Machine-learning estimates, not calculations

Crystal; Space group; System; Theory; Remark; Result
monoclinic HfO2; P21/c; single Mn interstitial in the first coordination shell of Ni at an interstitial site; ML-predicted HSE06; shallow levels aren't counted; energy of the +1/0 transition above the valence band top 3.51 eV
4H-SiC; -; Hf interstitial [+2]; ML-estimated HSE06; -; long-range migration barrier 2.45 eV